Estimates, from a fitted model

For each compound: ML-estimated linear thermal expansion coefficient [10⁻⁶ K⁻¹]; ML-estimated Young's modulus [GPa]; ML-estimated Debye temperature [kelvins]
Sc6CoSe2, 13.4 101 313
Gd5AgTe8, 12.3 56 184
NaLaSi2Pt3O9, 8.3 115 340
Al1.977Fe0.0224Cr0.0056Si0.995O5, 6.9 262 833
CeHfHg2, 14.1 81 159
CsSiGaO4, 11.9 67 327
Rb2V2(SO4)3 (P2_13, #198), 20.1 50 330
Cr1.9Co0.1TeO6, 5.0 277 627
Cs2CSe (P63/mmc), 31.1 13.5 103
BaSb, 15.8 42.9 177
Ir0.83Re0.17, 5.8 579 423
CeB2Os2, 6.0 184 297
Mn0.02Ru0.98, 7.0 469 541
Sr0.83Ca0.17CO3, 22.2 75 417
ZnAgSb, 20.3 53 190
K1.2Br0.8PdO2, 30.1 38.0 216